ML estimates for known or invented materials.

Compound & Space group & Functional & Estimated energy gap [eV] \\
\hline
Mg$_{2}$SeO & #160 & ML-DFT-HSE06 & 2.7 \\
La4PtSe3 & Cmmm & ML-DFT-HSE06 & 0.0 \\
EuSrCl$_{4}$ & #123 & ML-DFT-HSE06 & 3.6 \\
TiHfCrO$_{7}$ & #57 & ML-DFT-HSE06 & 3.1 \\
H$_{3}$C$_{3}$SO$_{2}$ & #4 & ML-DFT-HSE06 & 3.7 \\
ScNaAs$_{2}$O$_{7}$ & #5 & ML-DFT-HSE06 & 5.9 \\
GaCd$_{3}$CaLiO$_{6}$ & #5 & ML-DFT-HSE06 & 2.5 \\
CaGa10O16 & R3m & ML-DD-r2SCANH with spin-orbit coupling & 5.2 \\
SrMg(CO3)2 & P21/m & ML-GW (G₀W₀@r2SCAN) & 8.8 \\
AgSrF$_{4}$ & #140 & ML-DFT-HSE06 & 3.2 \\
Sr7U4O19 & C2/m & ML-DFT-HSE06 & 3.6 \\
Na$_{2}$SnS$_{2}$O$_{8}$ & #166 & ML-DFT-HSE06 & 5.3 \\
C14H13RbTa2O10 & P-1 & ML-DFT-HSE06 & 4.2 \\
NbRhBa$_{2}$Se$_{6}$ & #225 & ML-DD-r2SCANH with spin-orbit coupling & 0.3 \\
V$_{2}$MgRb$_{2}$Tl$_{4}$PoO$_{8}$ & #164 & an ML model of an optimally tuned hybrid with spin-orbit coupling & 1.7 \\
Y$_{4}$Ra$_{3}$O$_{9}$ & #148 & ML-DFT-HSE06 & 4.8 \\